Estimates, from a fitted model

# ML-estimated average atomic volume [Å³ per atom]; ML-estimated melting point [kelvin]; ML-estimated thermal conductivity [W m⁻¹ K⁻¹]; ML-estimated enthalpy of formation [eV/atom]
Al3Bi3Cl20Mn = 28.3 519 0.61 -1.39
LaMo2O9Sm (Pnma, #62) = 14.37 1622 1.90 -2.82
BiHSF10 = 13.81 379 0.64 -1.96
Cs2Nb2VS6 = 25.2 1483 1.00 -1.37
Mg2Mo3O11 = 15.17 1105 3.29 -2.28
FGaIO4 = 13.47 874 2.04 -1.28
AuB4Cl4H8Ta = 14.05 468 1.34 -0.44
K3NaO9Ru2 = 15.66 892 1.73 -1.42
Cd3H2CSO8 = 11.67 1022 1.37 -1.40
As12Cd6Sr11 = 28.3 1496 1.31 -1.02
Cs2CuN2O12V2 = 15.73 806 1.21 -1.49
rubidium aluminum molybdate = 16.72 1252 2.60 -2.36
Ni6P = 10.84 1394 24.9 -0.26
RbSe2Y = 30.2 1703 2.42 -2.00
H5As0.86P0.14O5 = 9.53 466 1.52 -1.21
Ag11In11S16Se6 = 24.9 1201 0.79 -0.51
CsCa0.98Tm0.02Br2I = 39.3 1024 0.61 -2.18
SeSi = 24.2 1113 7.0 -0.43
As2CdCs12F12O6S18 = 26.7 614 0.54 -1.63
TlNi2I2 (Imma) = 25.9 841 9.4 -0.29
ordered K0.25Na0.75BO2 = 11.59 1208 2.02 -2.53
Be8Li6O11 = 8.13 1677 9.8 -2.71
Br3FeRb = 29.7 789 0.81 -1.34
Ge3Rb2S8Zn = 25.9 956 1.03 -0.86